Output of a DFT surrogate for real and hypothetical materials (not calculations).

ML-DFT (r2SCAN) run on SnSiS3 (C2/m, monoclinic) finished: Young's modulus = 31 GPa
ML-DFT (r2SCAN) run on Sn2Mo12PdRh (P6_3/mmc, hexagonal) finished: ε″ (interband, 0.75 eV) = 82
ML-r²SCAN+U run on Mg2Al11Fe9O32 (Cmcm, orthorhombic) finished: vibrational free energy at 100 K = 80 meV atom⁻¹
ML-r²SCAN with HSE06 band edges run on magnesium scandium selenide (Fd-3m, cubic), Co-on-Mg substitution, at the chemical potential limit most favorable to the defect (remark: further charges may be stable) finished: E_f(q = +2, EF = E_VBM) = 0.5 eV
ML-r²SCAN+rVV10 shifted to the HSE06 gap run on RbPt2Cl5 (Pnma) finished: refractive index along the c axis at 589 nm = 2.1
ML-DFT (r2SCAN) run on Li2HfSn2O7 (P-1, triclinic) finished: θD (from mean phonon frequency) = 705 K
ML-DFT (r2SCAN) run on Mo2Sr2In7 (C2/m, monoclinic) finished: absorption cross section per unit volume of a small sphere in water from 700 to 1350 nm = 4.9 μm²/μm³
ML-r²SCAN shifted to the HSE06 gap run on Cs2CaH4 (I4/mmm, tetragonal) finished: reciprocal dispersive power = 20